Approximate values: calculated results with some random noise added.

Evaluating the segregation energy (from the interior of Si) for the Si-on-Si0.75Ge0.25(001) heterojunction with B incorporated on an interfacial Ge or Si lattice site (0.83·10¹⁴ at./cm²) (remark: the alloy is an ordered stand-in) with approximate r²SCAN gives about -0.1 eV.
Turning to the R-3m LaCuO2(01-12)/R-3 ScCl3(0001) heterojunction, the approximate r2SCAN+rVV10 with HSE06 band edges conduction offset (film less substrate) amounts to about 2.60 eV.
Note on a Hf substitutional on Si paired with a Mg substitutional on Si in beta-trisilicon tetranitride: transition level above valence band (-1/-2) with approximate r²SCAN is 1.0 eV.
For a F substitutional on O paired with a Ga substitutional on Hf in ordered Hf0.5Zr0.5O2 (Pc, ordered alloy) (remark: the host may rearrange around F_O–Ga_Hf(-2)), we find the approximate r²SCAN metastable transition level above valence band (-1/-2) to be 3.76 eV.
According to approximate PBE0, the transition level above valence band (-1/-2) for a Ga vacancy defect paired with a H interstitial defect in beta-gallia (remark: v_Ga–H_i can rearrange into a lower defect) equals 2.69 eV.
At the approximate r²SCAN level, the upper bound on the migration barrier (in all three dimensions) for diffusion of interstitial Ge in monoclinic zirconium oxide (P2_1/c, q=0) is 2.84 eV.
For a system consisting of N in place of Ge at the interface of GaAs on Ge(110) (1.46×10¹⁴ per cm²), the approximate HSE segregation energy (from the interior of Ge) is about -0.4 eV.
The approximate r²SCAN prediction for the migration barrier (in all three dimensions) of diffusion of interstitial Hf in zinc-blende gallium(III) arsenide (F-43m, q=+2, unpaired electrons: 2) (remark: The search reached its limit of time before it had tried every likely hop, so a lower path is likelier than usual; If the spin changes on the way, to 0 unpaired electrons, the barrier in r2SCAN could be as low as 0.98 eV; If the spin changes on the way, to 0 unpaired electrons, the barrier in HSE06 could be as low as 1.01 eV) is about 2.12 eV.
With the approximate r²SCAN functional, the binding energy (positive if they attract) (N_O(-1) + W_Hf(+2) → N_O–W_Hf(+1)) for N on O's site next to W on Hf's site in HfZrO4 (Pc, an ordered alloy) (remark: a level of N_O–W_Hf may be missing) works out to about 1.3 eV.
The approximate r2SCAN+rVV10 with HSE06 band edges prediction for the conduction offset (film less substrate) of F-43m GaSb(100) on P-3m1 SnS2(0001) is 0.50 eV.
Checked the approximate HSE binding energy (positive if they attract) (between neutral defects) for an O substitutional on N paired with a Zn substitutional on Ga in wurtzite gallium(III) nitride and got about 3.78 eV.
Turning to Sn in Rh at 400 K, the approximate r²SCAN free energy of segregation to grain boundaries amounts to about -0.2 eV.
This section concerns a Hf substitutional on Al paired with a Zr substitutional on Al in w-aluminium nitride (remark: at or just beyond a band edge in HSE06), whose transition level below conduction band (-1/-2) in approximate HSE is about 0.48 eV.
Question: For the I4/mmm Ba2HfS4(001)/P-4m2 AlInP2(001) [zincblende (100)] heterojunction, what is the valence offset (film less substrate) in approximate r2SCAN+rVV10 with HSE06 band edges? Answer: -1.52 eV.
